| Compound | Space group | Functional | Estimated VBM–CBM gap [eV] |
|---|---|---|---|
| NaMnCuAsTe | P3m1, #156 | ML-HSE06 | 0.0 |
| NiH12C22Se3SN6 | Pca21, #29 | ML-HSE06 | 2.1 |
| Ba-Sr-Bi compound BaSr4Bi5 | Immm, #71 | ML-HSE06 | 0.0 |
| Sr3Li2TiGeTe5 | P-3m1, #164 | ML-HSE06 | 0.7 |
| K2CuW3Br11Cl5 | P212121, #19 | ML-HSE06 | 0.8 |
| Ca3LuMg3In6Ga3O21 | Cmcm, #63 | ML-HSE06 | 3.5 |
| PtIrSe2IF | R-3m, #166 | ML-HSE06 | 0.4 |
| strontium calcium titanium selenide Sr2CaTiSe5 | Cmc21, #36 | ML-HSE06 | 1.2 |
| GeMn2Mo2S8 | Imm2 | ML-HSE06 | 0.8 |
| copper nickel fluoride CuNiF7 | C2/c, #15 | ML-evGW0 | 2.5 |
| Al35C2P35 | Pmm2, #25 | ML-HSE06+D3 | 1.4 |
| PoTeSe | P21/m, #11 | ML-HSE06 | 0.5 |
| SiAsSe | P-1 | an ML model of an optimally tuned hybrid with spin-orbit coupling | 2.3 |
| C22H16N2O2 | P-1, #2 | ML-HSE06 | 2.9 |
| Na2MgCl4 | Fd-3m | ML-HSE06 | 6.4 |
| Fr2LiSbBr6 | R3, #146 | ML-HSE06 | 3.5 |
| YInS3 | P3m1 | ML-G0W0 with spin-orbit coupling | 2.7 |
| Li16In15AlSe16S16 | C2, #5 | ML-HSEsol | 2.7 |
| yttrium scandium sulfide Y7ScS12 | R-3, #148 | ML-HSE06 | 3.3 |
| K7O2IBr2 | I4/mmm | ML-HSE06 | 2.2 |
| Tl-Na-Fe-Sn compound Tl3NaFe2Sn2 | Pm, #6 | ML-HSE06 | 0.0 |
| copper magnesium zinc telluride Cu2Mg9Zn14Te24 | Pm, #6 | ML-DD-r2SCANH with spin-orbit coupling | 2.3 |
| C7H3AgN2O6 | P21/c, #14 | ML-HSE06 | 2.6 |
| vanadium molybdenum oxide V12MoO33 | C2, #5 | ML-HSE06 | 2.6 |
| KBaYWO6 | P42/mmc, #131 | ML-HSE06 | 3.9 |
| rubidium mercury sulfide Rb4HgS3 | Cc, #9 | ML-DD-r2SCANH with spin-orbit coupling | 3.9 |
| Mn19Cu3Te6S24 | P1, #1 | ML-HSE06 | 0.0 |
| cesium potassium iridium chloride Cs2KIrCl6 | Fm-3m, #225 | ML-HSE06 | 3.6 |
| barium zirconium oxide Ba2ZrO4 | I4/mmm, #139 | an ML model of an optimally tuned hybrid with spin-orbit coupling | 5.3 |
| francium sodium bismuth bromide Fr2NaBiBr6 | Fm-3m, #225 | ML-HSE06 | 3.9 |
| MgPoO3 | R3c, #161 | ML-HSE06 | 4.2 |
| C3H10N10O | P-1, #2 | ML-HSE06 | 4.8 |